Properties predicted by machine learning for possibly hypothetical materials

[ML-r2SCAN] Zr5Tl4C4 (P-3m1): ε″ (interband, 1 eV) = 33
[ML-r²SCAN+rVV10] Ba9LaCuNiRh2 (Pmmm): ε″ (interband, 1 eV) = 23
[ML-r2SCAN] HfIn2P2Rh9 (P4/mmm): ε″ (interband, 1 eV) = 39
[ML-r2SCAN] Mn5W11 (P4/mmm): ε″ (interband, 1 eV) = 51
[ML-r2SCAN] Ba3Cu4Ge2 (C2/m): ε″ (interband, 1 eV) = 24
[ML-r2SCAN] Ca2LaIn9 (P4/mmm): ε″ (interband, 1 eV) = 55
[ML-r2SCAN] Rb2Er2ReB9C22 (C222): ε″ (interband, 1 eV) = 2.9
[ML-r2SCAN] Sc4Rh7In6 (Im-3m): ε″ (interband, 1 eV) = 37
[ML-r2SCAN] La3Ru4P4 (Immm): ε″ (interband, 1 eV) = 27
[ML-r2SCAN] HfIrIn (Cmcm): ε″ (interband, 1 eV) = 23
[ML-r2SCAN] ScHf2Zn6 (P6/mmm): ε″ (interband, 1 eV) = 23
[ML-r²SCAN+U] Y2Zn2Ni6Bi2O19 (Cm): ε″ (interband, 1 eV) = 5.6